ML estimates for possibly hypothetical materials (not first-principles results)

At the ML-r2SCAN+rVV10 level, ScSiBi4 in P-3 shows a bandwidth of hyperbolic dispersion of 0.000 eV.
According to ML-DFT-r2SCAN, MgPd3Sb2 in No. 12 has a bandwidth of hyperbolic dispersion of 0.000 eV.
At the ML-DFT-r2SCAN level, La9Ni23Ag8Pt12 in No. 115 shows a bandwidth of hyperbolic dispersion of 0.000 eV.
At the ML-DFT-r2SCAN level, La3Pd3Ga in No. 12 shows a bandwidth of hyperbolic dispersion of 0.000 eV.
At the ML-DFT-r2SCAN level, La2Au4Sr3Al in No. 115 shows a bandwidth of hyperbolic dispersion of 0.000 eV.
According to ML-DFT-r2SCAN, Mg2AgAl2 in C2/m has a bandwidth of hyperbolic dispersion of 0.000 eV.
At the ML-r2SCAN+rVV10 level, Sr4Ni2Ag3Sb8 in No. 187 shows a bandwidth of hyperbolic dispersion of 0.146 eV.
According to ML-DFT-r2SCAN, Ca2Ti2Si2C in No. 139 has a bandwidth of hyperbolic dispersion of 0.000 eV.